ML-r²SCAN predicts that Tc in Pt at 650 K has an intergranular segregation free energy of 0.01 eV. ML-HSE gives NaAg₃O₂ (Fd3̄m, No. 227) an estimated band-gap energy of 2.03 eV. ML-r²SCAN+rVV10 with HSE06 band edges gives a VN (100) [Fm3̄m]/ZnS (110) [F4̄3m] stack (remark: this method failed a lab check) an Ec − EF at the interface of 1.21 eV. ML-r²SCAN gives ZrRh₂Si₂ (110) (I4/mmm, No. 139) a work function Φ of 4.33 eV.